Estimated by a model fitted to DFT

formula & theory & remark & work of separation (WoS) [J m-2] \\
\hline
KTbS$_2$(0001) [R$\bar{3}$m] covered by Te$_2$O$_5$(10$\bar{1}$) [P2$_1$] & surrogate r2SCAN+rVV10 & - & 0.47 \\
Sc$_2$Te$_3$(001) [Fddd] covered by CuGaTe$_2$(110) [I$\bar{4}$2d] & surrogate r2SCAN+rVV10 & - & 0.92 \\
Ga$_2$Se$_3$(010) [Cc] covered by Si$_3$Ge(112) [P$\bar{4}$m2] [diamond structure (110)] & surrogate r2SCAN+rVV10 & - & 1.7 \\
YOF(0001) [R$\bar{3}$m] covered by Y$_2$GeO$_5$(20$\bar{1}$) [C2/c] & surrogate r2SCAN+rVV10 & - & 1.18 \\
BaF$_2$(111) [Fm$\bar{3}$m] covered by HoS(100) [Fm$\bar{3}$m] & surrogate r2SCAN+rVV10 & this method failed a lab check: work of separation & 0.84 \\
Si$_2$N$_2$O(010) [Cmc2$_1$] covered by FeAl$_3$Si$_2$(110) [Pbcn] & surrogate r2SCAN+rVV10 & this method failed a lab check: work of separation & 2.49 \\
I4/mmm NbPd3(112) on P63/mmc WSe2(0001) & surrogate r2SCAN+rVV10 & this method failed a lab check: work of separation & 1.11 \\
R-3 CaPtF6(01-12) on Pm-3m ScF3(110) & surrogate r2SCAN+rVV10 & - & 0.9 \\
Pnma NiSi(001) on Pnma Ru4Si3(010) & surrogate r2SCAN+rVV10 & - & 3.38 \\
PdCoO$_2$(01$\bar{1}$5) [R$\bar{3}$m] covered by Zr$_2$InN(0001) [P6$_3$/mmc] & surrogate r2SCAN+rVV10 & - & 4.51 \\
P4/mbm Nb3Si2(100) on P213 RuSi(110) & surrogate r2SCAN+rVV10 & this method failed a lab check: work of separation & 4.44 \\
LaFeO$_3$(110) [Pnma] covered by ZnSnF$_6$(01$\bar{1}$2) [R$\bar{3}$] & surrogate r2SCAN+rVV10 & - & 1.08 \\
FeP$_2$(010) [Pnnm] covered by SrCaSi(001) [Pnma] & surrogate r2SCAN+rVV10 & - & 1.7 \\
Mg(10$\bar{1}$1) [P6$_3$/mmc] covered by Au(111) [Fm$\bar{3}$m] & surrogate r2SCAN+rVV10 & - & 2.54 \\
Im-3m W(110) on Fd-3m ZrW2(110) & surrogate r2SCAN+rVV10 & - & 5.47 \\
Fe$_4$N(111) [Pm$\bar{3}$m] covered by LiPd(10$\bar{1}$1) [P$\bar{6}$m2] & surrogate r2SCAN+rVV10 & - & 3.13 \\